Neural-network predictions for real and hypothetical materials (not first-principles results)

With ML-r2SCAN+rVV10, we obtain for La2LiYTe5 (lanthanum lithium yttrium telluride) (Cmc21) a hole mass of 0.55 m_e.
With ML-r²SCAN, we obtain for K3NaP2O7 (P1) a hole mass of 17.7 m_e.
With ML-r2SCAN+U+rVV10, we obtain for Pb2TiCl8 (lead titanium chloride) (P-1) a hole mass of 2.06 m_e.
Calculations on CsPr(SO4)2 (Pnna) with ML-r²SCAN yield a hole mass of 12.1 m_e.